| Compound | Symmetry | Case | Theory | Result |
|---|---|---|---|---|
| LaScTe3 | No. 36 | temperature: 300 | ML-r²SCAN | mean lattice thermal conductivity with one isotope of each element at 300 K by the Boltzmann equation in r2SCAN 1.39 W/(m K) |
| LiCa2(CN2)I3 | No. 227 | at 300 kelvin | ML-r²SCAN | isotopically pure lattice thermal conductivity 0.84 W/(m K) |
| Y4TeSeO4 | No. 139 | at 300 kelvin | ML-r²SCAN | isotopically pure lattice thermal conductivity 5.8 W/(m K) |
| Ca3MnHf2O9 | C2/m | at 300 K | ML-r²SCAN+U | isotopically pure lattice thermal conductivity 4.7 W/(m K) |
| RaCa3Ta8O24 | No. 4 | - | ML-r²SCAN | mean lattice thermal conductivity with one isotope of each element at 300 K by the Boltzmann equation in r2SCAN 2.14 W/(m K) |
| CsScSeS | R3m | at 300 K | ML-r²SCAN | isotopically pure lattice thermal conductivity 3.02 W/(m K) |
| Ag2SbGaTe2Se2 | No. 5 | at 300 kelvin | ML-r²SCAN+rVV10 | isotopically pure lattice thermal conductivity 0.50 W/(m K) |
| ordered GaGe0.5Si0.5Te | No. 160 | at 300 kelvin | ML-r²SCAN+rVV10 | isotopically pure lattice thermal conductivity 17.8 W/(m K) |
| K3BeTl3Se2S2 | No. 2 | at 300 kelvin | ML-r²SCAN+rVV10 | isotopically pure lattice thermal conductivity 0.40 W/(m K) |
| Cu2ZnGeSeS3 | Cmm2 | - | ML-r²SCAN | mean lattice thermal conductivity with one isotope of each element at 300 K by the Boltzmann equation in r2SCAN 7.8 W/(m K) |
| Ag2CdGeSe2S2 | No. 42 | at 300 kelvin | ML-r²SCAN | isotopically pure lattice thermal conductivity 0.58 W/(m K) |
| Y4FeOS6 | Cm | at 300 K | ML-r²SCAN | isotopically pure lattice thermal conductivity 0.87 W/(m K) |